Estimates, from a fitted model

The room-temperature ML-estimated melting point T_m of Be12W0.85Au0.15 (I4/mmm) comes to 1700 K.